Output of a DFT surrogate for known or invented materials (not simulated directly):

With ML-DFT-r2SCAN, we obtain for the (110) surface of KZn2TcO4 (Pmn21) a specific surface energy of 0.55 J m-2.
Calculations on Gd4O12Pb3 (P-1) with ML-r2SCAN and HSE06 yield an ε(0) of 18.7.